# Surrogate-model predictions for real and hypothetical materials

Q: What does ML-r²SCAN+rVV10 with HSE06 band edges give for Ir(111) on top of SrF$_{2}$(111) (fluorite structure)?
A: The electron barrier is 4.30 eV.

Q: What does ML-r²SCAN+rVV10 with HSE06 band edges give for Cd(0001) on top of NaTaO$_{3}$(001) (orthorhombic perovskite structure)?
A: The electron barrier is 0.11 eV.